AuY2KO5 (No. 127), Cl_O, in the growth that favours it most by ML-r2SCAN with HSE06 band edges (remark: further charges may be stable) => formation energy with the Fermi level at midgap 2.8 eV
calcium metagermanate (CaGeO3) (No. 62), In_Ge by an ML model of the study of a defect (r2SCAN, against HSE06's band edges, with one trapped carrier's self-interaction removed) (remark: further charges may be stable) => defect formation energy (DFE) with E_F at the center of the band gap, under defect-favoring growth conditions 1.1 eV